Values estimated by a neural network:

[ML-r²SCAN+rVV10 with HSE06 band edges] Fm-3m NaF(100) on P-4m2 InGaSb2(100) [zincblende (110)]: valence offset (film less substrate) = -5.27 eV
[ML-r²SCAN+rVV10 with HSE06 band edges] GaP (110) (F-43m)/Ba3V2O8 (0001) (R-3m) heterojunction, fit 2: valence offset (film less substrate) = -0.03 eV